Surrogate-model predictions

[ML-predicted HSE06] alpha-tin(II) oxide, substitutional S impurity at the O site complexed with a substitutional Na impurity at the Sn site (remark: shallow levels aren't counted): acceptor ionization energy (0/1-) = 0.32 eV
[ML-HSE06] cubic magnesium monoxide in Fm-3m, substitutional Na impurity at the Mg site complexed with a substitutional C impurity at the O site (remark: shallow levels aren't counted): (2-/3-) charge transition level above the VBM = 4.93 eV
[ML-predicted HSE06] zinc blende gallium monophosphide, substitutional Sb impurity at the Ga site complexed with a substitutional N impurity at the P site (remark: shallow levels aren't counted): (2+/0) charge transition level above the VBM = 0.93 eV
[surrogate HSE06] wurtzite gallium mononitride, N-on-Ga antisite complexed with a substitutional As impurity at the N site (remark: shallow levels aren't counted): acceptor ionization energy (0/1-) = 2.57 eV
[ML-predicted HSE06] argutite (germanium oxide), O self-interstitial complexed with a substitutional Zr impurity at the Ge site (remark: shallow levels aren't counted): (2+/1+) charge transition level above the VBM = 0.2 eV
[ML-predicted HSE06] zinc blende gallium monoarsenide in F-43m, substitutional Ti impurity at the Ga site complexed with a substitutional C impurity at the As site (remark: shallow levels aren't counted): acceptor ionization energy (0/1-) = 0.98 eV
[ML-HSE06] bixbyite indium sesquioxide, substitutional Ga impurity at the In site complexed with a substitutional As impurity at the O site (remark: shallow levels aren't counted): (5+/3+) charge transition level above the VBM = 1.1 eV
[ML-estimated HSE06] alpha-quartz silicon(IV) oxide in P3_221, substitutional Te impurity at the O site complexed with a substitutional Sn impurity at the Si site (remark: shallow levels aren't counted): (1+/0) charge transition level above the VBM = 2.17 eV
[ML-HSE06] beta-trisilicon tetranitride, Li interstitial complexed with the C interstitial (remark: shallow levels aren't counted): (3+/2+) charge transition level above the VBM = 0.19 eV
[ML-estimated HSE06] wurtzite beryllium monoxide in P6_3mc, substitutional Ti impurity at the Be site complexed with a substitutional N impurity at the O site (remark: shallow levels aren't counted): acceptor ionization energy (0/1-) = 6.81 eV
[ML-estimated HSE06] β-gallia, C interstitial complexed with a substitutional Zr impurity at the Ga site (remark: shallow levels aren't counted): (2+/1+) charge transition level above the VBM = 2.73 eV
[ML-estimated HSE06] 4H-carborundum in P6_3mc, Cl interstitial complexed with a substitutional Sn impurity at the Si site (remark: shallow levels aren't counted): (1+/1-) charge transition level above the VBM = 2.3 eV
[ML-HSE06] monoclinic ordered Hf0.5Zr0.5O2 in Pc, substitutional Ta impurity at the Zr site complexed with a substitutional Se impurity at the O site, ordered alloy (remark: shallow levels aren't counted): (3-/4-) charge transition level above the VBM = 5.5 eV
[surrogate HSE06] α-aluminium oxide in R-3c, substitutional W impurity at the Al site complexed with a substitutional Te impurity at the O site (remark: shallow levels aren't counted): (5+/3+) charge transition level above the VBM = 0.7 eV
[ML-estimated HSE06] monoclinic hafnium dioxide, Mn interstitial complexed with a substitutional Si impurity at the Hf site (remark: shallow levels aren't counted): (1-/2-) charge transition level above the VBM = 5.18 eV
[ML-predicted HSE06] monoclinic zirconium oxide, O vacancy complexed with a substitutional Mo impurity at the Zr site (remark: shallow levels aren't counted): (1+/0) charge transition level above the VBM = 3.77 eV
[ML-predicted HSE06] zinc-blende CdTe in F-43m, Br on Te's site next to interstitial Li (remark: shallow levels aren't counted): (2+/0) charge transition level above the VBM = 1.41 eV
[ML-estimated HSE06] A-type lanthanum(III) oxide, Cr interstitial complexed with a substitutional Hf impurity at the La site (remark: shallow levels aren't counted): (5+/4+) charge transition level above the VBM = 1.38 eV
[ML-predicted HSE06] diamond cubic elemental silicon in Fd-3m, N interstitial complexed with a substitutional In atom (remark: shallow levels aren't counted): acceptor ionization energy (0/1-) = 1.12 eV
[surrogate HSE06] C-type yttrium(III) oxide, vanadium interstitial complexed with the Fe interstitial (remark: shallow levels aren't counted): (3+/2+) charge transition level above the VBM = 3.01 eV
[surrogate HSE06] wurtzite AlN in P63mc, Mg on Al's site next to Se on N's site (remark: shallow levels aren't counted): (3+/2+) charge transition level above the VBM = 0.48 eV
[ML-estimated HSE06] monoclinic indium gallium zinc oxide in P2/m, substitutional As impurity at the O site complexed with a substitutional Al impurity at the Zn site, ordered alloy (remark: shallow levels aren't counted): (6+/4+) charge transition level above the VBM = 0.55 eV
[surrogate HSE06] rutile TiO2 in P42/mnm, Cl on O's site next to Lu on Ti's site (remark: shallow levels aren't counted): (2+/0) charge transition level above the VBM = 0.5 eV
[ML-predicted HSE06] orthorhombic disilicon dinitride oxide in Cmc2_1, H interstitial complexed with a substitutional Ga impurity at the N site (remark: shallow levels aren't counted): (3+/2+) charge transition level above the VBM = 0.06 eV